Estimates from a network trained on simulations.

We ran ML-r2SCAN+rVV10 on a film of calcium stannate (001) (Pnma) on copper tantalum sulfide (110) (P-43m) (remark: this method failed a lab check) and found that its W_sep is 1.04 J/m^2.

When Ga7Ge18Sb19S56 glass (at.%) is calculated with ML-r2SCAN+D3 (remark: a learned potential made the glass), the energy of formation (E_form) is -0.28 eV/atom.

We ran ML-r2SCAN+rVV10 on the 1L palladium diselenide/Cu3Au(111) interface and found that its unrelaxed W_sep is 1.46 J/m^2.

We ran ML-r²SCAN on Lu2Mg3Tl3V9O33 in P2_1/m and found that its G-modulus is 36.9 GPa.

We ran ML-HSE on Pt3Cu6Ga in Cmmm and found that its estimated band gap is 0.00 eV.

When Cu2PO4 in P-1 is calculated with ML-PBEsol+U, the ε∞ is 4.99.

We ran ML-r²SCAN on SrCu4SeS2 in P4/mmm and found that its estimated band gap is 0.10 eV.

We ran ML-r2SCAN+rVV10 on the strontium(111)/Sr-terminated strontium hafnate (010) interface (remark: this method failed a lab check) and found that its W_sep is 0.86 J/m^2.